| Crystal | Space group | Case | Functional | Remark | Result |
|---|---|---|---|---|---|
| As3GeSb2Sr3Zn | P21/c | Vac_Zn center, in the growth that favours it most | ML-r2SCAN+rVV10 with HSE06 band edges | further charges may be stable | formation energy with Fermi level in mid gap 0.90 eV |
| MgGeSb2 | I-42d | Al on Mg's site | an ML model of the study of a defect (r2SCAN+rVV10, against HSE06's band edges) | further charges may be stable | defect's formation energy in mid-gap, under the growth that favours it 0.51 eV |
| Al4O6Sr | P-31c | H_i center, in the growth that favours it most | ML-r2SCAN with HSE06 band edges | further charges may be stable | formation energy with Fermi level in mid gap 1.24 eV |
| LaAsO4 | P21/c | As on La's site, in the growth that favours it most | ML-r2SCAN with HSE06 band edges | further charges may be stable | formation energy with Fermi level in mid gap 1.95 eV |
| Ag2In2O3Se | C2 | F_i center | an ML model of the study of a defect (r2SCAN, against HSE06's band edges) | further charges may be stable | defect's formation energy in mid-gap, under the growth that favours it 0.97 eV |
| As4Cd2SiSn | I-4 | Cr_Sn center, in the growth that favours it most | ML-r2SCAN+rVV10 with HSE06 band edges | further charges may be stable | formation energy with Fermi level in mid gap 1.30 eV |
| O5SbV | P21/c | F_O center, in the growth that favours it most | ML-r2SCAN with HSE06 band edges | further charges may be stable | formation energy with Fermi level in mid gap -0.45 eV |
| BaBi2O4 | C2/m | La on Ba's site, in the growth that favours it most | ML-r2SCAN+rVV10 with HSE06 band edges | further charges may be stable | formation energy with Fermi level in mid gap -0.52 eV |
| Bi2K3Te6Y | C2/m | K_i center, in the growth that favours it most | ML-r2SCAN+rVV10 with HSE06 band edges | further charges may be stable | formation energy with Fermi level in mid gap 1.62 eV |
| AsMoSSeV | R-3m | As_Mo center, in the growth that favours it most | ML-r2SCAN+rVV10 with HSE06 band edges | further charges may be stable | formation energy with Fermi level in mid gap 3.04 eV |
| KNa2O15Si6Y | Imma | Mg_Y center, in the growth that favours it most | ML-r2SCAN with HSE06 band edges | further charges may be stable | formation energy with Fermi level in mid gap 0.35 eV |
| selenium (Se) | P3121 | N_Se center, in the growth that favours it most | ML-r2SCAN+rVV10 with HSE06 band edges | further charges may be stable | formation energy with Fermi level in mid gap 3.37 eV |
| InGaS3 | Cmc21 | interstitial Ga, in the growth that favours it most | ML-r2SCAN+rVV10 with HSE06 band edges | further charges may be stable | formation energy with Fermi level in mid gap 0.78 eV |
| Cu4Na2S3 | C2/m | Ti_Cu center, in the growth that favours it most | ML-r2SCAN with HSE06 band edges | further charges may be stable | formation energy with Fermi level in mid gap 2.60 eV |
| K2GeF6 | P-3m1 | N on F's site, in the growth that favours it most | ML-r2SCAN with HSE06 band edges | further charges may be stable | formation energy with Fermi level in mid gap 2.96 eV |
| Sn3ZnTe4 | I-42m | Sb on Te's site | an ML model of the study of a defect (r2SCAN+rVV10, against HSE06's band edges, with one trapped carrier's self-interaction removed) | further charges may be stable | defect's formation energy in mid-gap, under the growth that favours it 0.16 eV |